Calculated results with some random noise added

At the approximate HSE level, S on O's site next to Ta on Hf's site in monoclinic HfO2 in P21/c (remark: some electrons of S_O–Ta_Hf(-2) may be the host's own; a level of S_O–Ta_Hf may be missing) shows a (1-/2-) double acceptor level above the valence band of 4.99 eV.
At the approximate HSE level, the Zn_Ga–O_N pair in gallium nitride shows an E_bind for O_N^{•} + Zn_Ga′ -> (O_N-Zn_Ga)^{×} (positive = bound) of 1.26 eV.
At the approximate HSE level, Cl on O's site next to Hf on Al's site in alpha-Al2O3 in R-3c (remark: Cl_O–Hf_Al(0) has rearranged away from the named sites; the host may rearrange around Cl_O–Hf_Al(0)) shows a (1+/0) donor level above the valence band of 6.4 eV.
According to approximate HSE, the V_O–Al_Zr pair in ordered Hf0.5Zr0.5O2 in #7 (chemically ordered alloy) has a (0/1-) acceptor level above the valence band of 4.28 eV.
At the approximate HSE level, the V_Si–N_C pair in 4H-silicon carbide (remark: N_C–v_Si can rearrange into a lower defect; v_Si(-4) may not be converged; v_Si can rearrange into a lower defect) shows an E_bind for N_C^{•} + V_Si′′′′ -> (N_C-V_Si)′′′ (positive = bound) of 3.91 eV.